Output of a DFT surrogate.

Crystal  Space group  System  Method  Remark  Trap level E_t − E_v (+/0) [eV]
Tb2CdS4  Fd-3m, #227  point defect S_{i}  ML-HSE  further charges may be stable; 4f levels left out  0.46
Sn5Se6S4  R-3m  Se vacancy  ML-DD-RSH-CAM  further charges may be stable  1.15
Zn(OH)Cl  C2/m, #12  point defect V_{Cl}  ML-r²SCAN+rVV10 with HSE06 band edges  further charges may be stable  4.09
BaNiO3  P6_3/mmc, #194  point defect F_{O}  ML-r²SCAN with HSE06 band edges  further charges may be stable  1.83
LiBeN  P2_1/c, #14  point defect Al_{Be}  ML-r²SCAN with HSE06 band edges  further charges may be stable  2.94
Li2W2O7  P-1  Ta on W's site  ML-DD-RSH-CAM  further charges may be stable  2.41
Au2(Se2O5)(SeO3)2  C2/c  interstitial H  ML-HSE  further charges may be stable  2.15
ThNI  P4/nmm, #129  point defect C_{N}  ML-r²SCAN+rVV10 with HSE06 band edges  further charges may be stable  0.99
LaY3O6  Ia-3  interstitial O  ML-r²SCAN with HSE06 band edges  further charges may be stable  0.67
ordered Ga0.75In0.25P  P-43m, #215  point defect P_{In}  ML-DD-RSH-CAM  further charges may be stable  1.41
Nb2SbAsO10  Pna21  interstitial Nb  ML-r²SCAN with HSE06 band edges  further charges may be stable  3.56
Cu2InAlTe4  I-42m, #121  point defect Ni_{Cu}  ML-HSE  further charges may be stable  0.28
CaF2  P4_2/mnm, #136  point defect Ca_{i}  ML-DD-RSH-CAM  further charges may be stable  8.97
GaN  P6_3mc, #186  point defect Sn_{Ga}  ML-r²SCAN  further charges may be stable  3.13
CuAlO2  R-3m, #166  point defect V_{O}  ML-r²SCAN with HSE06 band edges  further charges may be stable  1.02
Zn2SnSiP4  I-4, #82  point defect Fe_{Zn}  ML-HSE  further charges may be stable  0.15
CuGa2AsSe2  I-4m2, #119  point defect Si_{Ga}  ML-r²SCAN with HSE06 band edges  further charges may be stable  0.88
CsPuTe2  R-3m  F on Te's site  ML-r²SCAN+rVV10 with HSE06 band edges  further charges may be stable  1.17
Ba4Sn3O10  I4/mmm, #139  point defect Cl_{O}  ML-r²SCAN with HSE06 band edges  further charges may be stable  3.10
ZnSiAs2  P-62m, #189  point defect Si_{Zn}  ML-r²SCAN with HSE06 band edges  further charges may be stable  0.59
Ba2P2O6  P2_1/c, #14  point defect V_{O}  ML-HSE  further charges may be stable  1.95
Ga4TiO8  C2/m, #12  point defect Cl_{O}  ML-HSE  further charges may be stable  3.54
AgZn2BiTe4  I-42m, #121  point defect Zn_{Ag}  ML-HSE  further charges may be stable  1.12
AgNb3O8  Ibam, #72  point defect H_{i}  ML-HSE  further charges may be stable  2.83